# Approximate values from a learned model for possibly hypothetical materials

| Compound | Space group | System | Method | Specific surface energy [J/m2] |
|---|---|---|---|---|
| Cu3Ge2AsSe4 | Cm | (001) surface | ML-r2SCAN | 0.4 |
| Tb2Ir2Si | C2/c | (101) surface | ML-PBEsol | 1.5 |
| BiInRbCs2As | Ima2, orthorhombic | (110) face | ML-r²SCAN+rVV10 | 0.2 |
| Nb5LiO13 | Fmmm, orthorhombic | (100) face | ML-r2SCAN | 0.7 |
| CoFeLa4 | P4/mcc, tetragonal | (211) face | ML-r2SCAN | 0.7 |
| Ru3B | Cmcm, orthorhombic | (131) face | ML-r2SCAN | 2.5 |
| K6Co2O7 | P21/c | (10-2) surface | ML-r²SCAN+U | 0.4 |
| LiAl2NbN4 | P2/m | (110) surface | ML-PBEsol | 1.3 |
| Ca5H4 | P2_1/m, monoclinic | (10-1) face | ML-r²SCAN+rVV10 | 0.6 |
| Sr4Ga6O14 | Cmc2_1, orthorhombic | (201) face | ML-r2SCAN | 1.0 |
| CrFe3Os4 | Amm2 | (001) surface | ML-r2SCAN | 2.8 |
| Ti3AuZn2 | P-3m1 | (0001) surface | ML-r²SCAN+rVV10 | 2.0 |
| MnCr2S4 | Fd-3m | (110) surface | ML-r²SCAN+rVV10 | 1.2 |
| Cr2MnSe4 | C2/m, monoclinic | (001) face | ML-r2SCAN | 0.5 |
| lithium nitridoferrate(III) | Pmna, orthorhombic | (001) face | ML-r2SCAN | 0.9 |
| NaTiBO4 | P63 | (11-20) surface | ML-r2SCAN | 0.7 |